Estimates, from a fitted model

# ML-estimated band gap [electron volts]; ML-estimated melting point [K]; ML-estimated hardness [GPa]; ML-estimated Young's modulus E [GPa]
La3MoBr3O6 3.12 1581 3.5 90
CuCl2O6 3.32 440 1.9 29
Cd5S6Sr 2.56 1510 1.5 50
K0.66Na0.34Ag2PS4 (I-42m) 2.92 969 1.7 40
Cs2NaPO4 5.92 1209 2.3 43
Cs3Sb1.18Bi0.82Cl9 2.81 886 0.69 20
In0.18Ga0.82As 1.15 1318 5.9 100
Sn0.8Ge0.2O2 3.82 1824 13 260